Learned estimates of DFT results for known or invented materials (not simulated directly)

| crystal | space group | system | theory | remark | transition level above valence band (0/-1) [eV] |
|---|---|---|---|---|---|
| SrSn3S4 | Pm | Mg on Sr's site | ML-r²SCAN+rVV10 with HSE06 band edges | further charges may be stable | 1.21 |
| Dy(IO3)3 | P21/c | N on O's site | ML-HSE06 | further charges may be stable; 4f levels left out | 2.11 |
| NdOCl | P4/nmm | substitutional N impurity at the O site (N_O) | ML-r²SCAN with HSE06 band edges | further charges may be stable; 4f levels left out | 2.19 |
| SrCu₂GeS₄ | P3₂21 | substitutional N impurity at the S site (N_S) | ML-r²SCAN with HSE06 band edges | further charges may be stable | 0.62 |